Surrogate-model predictions

When Al migration by the interstitial mechanism in LiTaO3 (space group R3c) (rhombohedral, charge +1) is calculated with ML-r2SCAN, the migration barrier is 1.46 eV. We ran surrogate r2SCAN on Y interstitial [+3] in Cu2O (space group Pn-3m) (cuprite) and found that its diffusion barrier is 0.73 eV.